Estimated by a model fitted to DFT

4H-SiC, Ge–Mg complex ($\mathrm{Ge_{C}}$–$\mathrm{Mg_{Si}}$) by ML-hybrid DFT (HSE06) (remark: shallow levels aren't counted) => ε(−/0) − E$_v$ 1.1 eV
fluorite CeO2, Fe-for-Ce substitution paired with a Nb-for-Ce substitution by ML-predicted hybrid DFT (HSE06) (remark: shallow levels aren't counted) => ε(2+/3+) − E$_v$ 0.47 eV
diamond (C), N–Te complex ($\mathrm{N_{C}}$–$\mathrm{Te_{C}}$) by estimated hybrid DFT (HSE06) (remark: shallow levels aren't counted) => ε(−/0) − E$_v$ 4.31 eV
HfO2 in Pca21, Sr on Hf's site next to interstitial Li by estimated hybrid DFT (HSE06) (remark: shallow levels aren't counted) => ε(+/2+) − E$_v$ 0.56 eV
monoclinic Ga$_2$O$_3$, La–O complex ($\mathrm{La_{Ga}}$–$\mathrm{O_{i}}$) by estimated hybrid DFT (HSE06) (remark: shallow levels aren't counted) => ε(2−/0) − E$_v$ 3.03 eV
GaP, O–Re complex ($\mathrm{O_{P}}$–$\mathrm{Re_{Ga}}$) by ML-estimated hybrid DFT (HSE06) (remark: shallow levels aren't counted) => ε(−/0) − E$_v$ 1.47 eV
GaN, La–vacancy complex ($\mathrm{La_{Ga}}$–$\mathrm{V_{N}}$) by ML-hybrid DFT (HSE06) (remark: shallow levels aren't counted) => ε(+/2+) − E$_v$ 0.65 eV
monoclinic ZrO$_2$ in P2$_1$/c, N–Si complex ($\mathrm{N_{O}}$–$\mathrm{Si_{O}}$) by ML-hybrid DFT (HSE06) (remark: shallow levels aren't counted) => ε(5+/7+) − E$_v$ 0.68 eV